These calculated values have been blurred a little, so none is exact

zinc-blende ZnS, substitutional Sn on the Zn sublattice diffusing with a Zn vacancy in charge state 0 | approximate r2SCAN | long-range migration barrier (in all three dimensions): 1.19 eV
GeO2 [P42/mnm], interstitial F in charge state +1, rutile | approximate r2SCAN | diffusion barrier (along [1 -1 0]): 1.36 eV
Al, interstitial H, fcc | approximate r2SCAN | rate-limiting migration barrier (in all three dimensions): 0.21 eV
YF3 [Pnma], +2 state of interstitial Pt atoms, orthorhombic | approximate HSE06 | long-range migration barrier (along [0 1 0]): 1.48 eV
bcc Nb, O atom at an interstitial site | approximate r2SCAN | migration barrier (in all three dimensions): 0.97 eV
GaSb, -2 state of the Ti_Ga-V_Ga pair, zinc-blende | approximate r2SCAN | diffusion barrier (in all three dimensions): 1.2 eV
GaN [P63mc], +1 state of P_N bound to a nearest-neighbour N vacancy, wurtzite | approximate r2SCAN | migration barrier (in all three dimensions): 4.51 eV
NiSi [Pnma], interstitial O diffusion, orthorhombic | approximate r2SCAN | activation energy for migration (along [0 1 0]): 0.53 eV
SrTiO3, Cl in interstitial configuration, q = +1, tetragonal | approximate r2SCAN | hopping barrier for long-range diffusion (in all three dimensions): 1.49 eV
MgO [Fm-3m], Co migration by the interstitial mechanism, rock-salt, charge +1, unpaired electrons: 2 | approximate r2SCAN | energy barrier for diffusion (excluding formation) (in all three dimensions): 0.54 eV
HfSiO4 [I41/amd], As_i [-1], zircon-type | approximate r2SCAN | migration barrier (along [0 0 1]): 0.41 eV
zinc-blende boron monoarsenide [F-43m, No. 216], vanadium diffusing interstitially, neutral charge state, unpaired electrons: 1 | approximate DFT-r2SCAN (remark: If the spin changes on the way, to 3 unpaired electrons, the barrier in r2SCAN could be as low as 2.75 eV; If the spin changes on the way, to 3 unpaired electrons, the barrier in HSE06 could be as low as 2.60 eV) | E_m (3D): 3.52 eV
ZrO2, F in interstitial configuration [+1], monoclinic | approximate r2SCAN (remark: The r2SCAN search in 96 sites also met a path whose top is at only about 1.8 eV; The lowest form's or the saddle's largest moves, in the smaller cell and then in HSE06, add up to over 0.8 Å, so HSE06's value is less sure; At the highest saddle the closed shell isn't the lowest electronic state; If the spin changes on the way, to 2 unpaired electrons, the barrier in r2SCAN could be as low as 1.91 eV) | migration barrier (within the (1 0 0) plane): 2.09 eV
α-quartz SiO2, interstitial As atoms with charge +1, unpaired electrons: 2 | approximate HSE06 (remark: The lowest form's or the saddle's largest moves, in the smaller cell and then in HSE06, add up to over 0.8 Å, so HSE06's value is less sure) | rate-limiting migration barrier (along [0 0 1]): 0.15 eV
diamond, +1 state of Na interstitial | approximate r2SCAN | activation energy for migration (in all three dimensions): 2.07 eV
rhodium, vacancy-mediated vanadium diffusion on the Rh sublattice | approximate DFT-r2SCAN | migration barrier in all three dimensions: 1.31 eV